Estimates, from a fitted model

# ML-estimated band gap [electronvolts]; ML-estimated Debye characteristic temperature [K]; ML-estimated enthalpy of formation from the elements [eV/atom]; ML-estimated volume per atom [Å³/atom]
Eu$_{0.99}$Ba$_{0.01}$O is 1.09, 346, -3.16, 17.04
CdGeN2 (space group Pna21) is 2.23, 465, -0.14, 13.05
Ga$_{3}$Te$_{2.8}$Se$_{0.2}$ (space group C2/m) is 1.63, 180, -0.55, 29.6
AsPMg is 1.67, 323, -0.47, 22.6
K2PdBr1.3Cl2.7 is 1.73, 173, -1.56, 30.4
Eu$_{3}$In$_{1.4}$Ga$_{0.6}$P$_{4}$ (space group Pnnm) is 0.56, 266, -1.06, 25.2
SrNiS$_{2}$ is 0.53, 333, -1.36, 20.1
Sm0.2Pr0.8VO4 is 3.30, 385, -3.14, 14.49
SbBr is 1.12, 134, -0.40, 32.9
Ca$_{3}$As$_{2}$ is 1.56, 296, -1.28, 28.2
GeSe$_{0.2}$Te$_{1.8}$ is 0.43, 166, -0.15, 30.7
CsY3Se5 is 1.99, 210, -2.07, 30.7
Nb3F8 is 1.35, 342, -3.00, 13.09
EuCd$_{8}$Sb$_{6}$ is 0.20, 158, -0.26, 28.3
Cu$_{0.08}$Na$_{0.92}$ScS$_{2}$ is 2.37, 401, -1.94, 19.72
Na$_{1.8}$Li$_{0.2}$MoO$_{4}$ is 4.48, 397, -2.18, 13.77
Ge$_{1.97}$Mn$_{0.03}$TeSe is 0.71, 188, -0.21, 25.3
K$_{4}$P$_{6}$S$_{5}$ is 2.04, 221, -0.77, 26.4
Sr$_{2}$In$_{4}$PRhO$_{12}$ is 2.58, 376, -2.24, 13.19
HoTeS is 1.08, 219, -1.69, 25.8
H$_{3}$BN$_{2}$ is 5.74, 439, -0.50, 8.56
Sr$_{2}$C$_{5}$N$_{8}$ is 4.50, 349, -0.39, 13.78
Mn$_{2}$Bi$_{2}$O$_{5}$ is 1.81, 277, -1.61, 14.33
Cs$_{2}$KLuBr$_{6}$ is 5.71, 132, -2.18, 38.5